Estimates for ideal, clean interfaces

Task: estimate the ML-r2SCAN+rVV10 result for a film of KSmS2(0001) on indium monoselenide (0001) (P6_3/mmc).
Answer: ideal work of separation 0.24 J/m2